Within ML-r2SCAN+rVV10 with HSE06 band edges, Cr(110) on LiAlO2(100) (γ-LiAlO2 structure) is found to have an n-type barrier height of 2.15 eV. Within ML-r2SCAN+rVV10 with HSE06 band edges, ruthenium aluminide (110) on a rutile-structured germanium dioxide (101) substrate is found to have an n-type barrier height of 0.61 eV. Ba(110) on YOF(0001) (rhombohedral oxyfluoride structure) was studied in ML-r2SCAN+rVV10 with HSE06 band edges, where its n-type barrier height equals 0.95 eV. Within ML-r2SCAN+rVV10 with HSE06 band edges, rhenium (0001) on a potassium bromide (001) substrate is found to have an n-type barrier height of 2.25 eV. tantalum (110) on a lanthanum indate (010) substrate was studied in ML-r2SCAN+rVV10 with HSE06 band edges, where its n-type barrier height equals 0.92 eV. aluminum (001) on a barium tungstate (101) substrate was studied in ML-r2SCAN+rVV10 with HSE06 band edges, where its n-type barrier height equals 1.89 eV. iridium (001) on a bismuth oxide (010) substrate was studied in ML-r2SCAN+rVV10 with HSE06 band edges, where its n-type barrier height equals 1.52 eV. Within ML-r2SCAN+rVV10 with HSE06 band edges, potassium (110) on a calcium tungstate (112) substrate is found to have an n-type barrier height of 0.37 eV.